Estimated by a model fitted to DFT

N4Si3 (space group P63/m), Re hopping between interstitial positions, β-phase, q=0
functional: estimated r2SCAN
migration barrier: 0.87 eV

baddeleyite (O2Zr), V_Zr–Be_i pair
functional: surrogate HSE06
binding energy (positive if they attract) (v_Zr(-2) + Be_i(+2) → v_Zr–Be_i(0)): 3.13 eV

alpha-Al2O3 (space group R-3c), F on O's site next to Sn on Al's site
functional: surrogate HSE06
remark: shallow levels aren't counted
transition level above valence band (+2/0): 4.84 eV

wurtzite GaN (space group P63mc), Ge on Ga's site next to W on Ga's site
functional: estimated HSE06
remark: shallow levels aren't counted
transition level above valence band (+4/+3): 0.71 eV

h-BN, O_N–Sr_B pair
functional: ML-predicted HSE06
binding energy (positive if they attract) (O_N(0) + Sr_B(-1) → O_N–Sr_B(-1)): 4.12 eV

diamond cubic Si (space group Fd-3m), Pt on Si's site next to interstitial Cl
functional: ML-HSE06
binding energy (positive if they attract) (Fermi level at the conduction band's bottom): 1.37 eV

monoclinic HfO2 (space group P21/c), Lu on Hf's site next to a vacancy of Hf
functional: estimated HSE06
remark: shallow levels aren't counted
transition level above valence band (0/-1): 1.1 eV

bixbyite In2O3, Fe_In–V_In pair
functional: ML-HSE06
binding energy (positive if they attract) (between neutral defects): 0.33 eV

4H-CSi (space group P63mc), vanadium dopant on a Si site adjacent to Cl in an interstitial position
functional: ML-estimated HSE06
remark: shallow levels aren't counted
transition level below conduction band (+1/0): 1.69 eV

alpha-quartz O2Si (space group P3221), Sb_Si–Cr_i pair
functional: ML-HSE06
remark: shallow levels aren't counted
transition level below conduction band (+3/+2): 6.48 eV

tetragonal rutile O2Sn, F_O–Ti_Sn pair
functional: surrogate HSE06
binding energy (positive if they attract) (between neutral defects): 0.26 eV

bixbyite O3Sc2, Cl_O–Si_Sc pair
functional: ML-HSE06
binding energy (positive if they attract) (Cl_O(+3) + Si_Sc(+1) → Cl_O–Si_Sc(+4)): 0.46 eV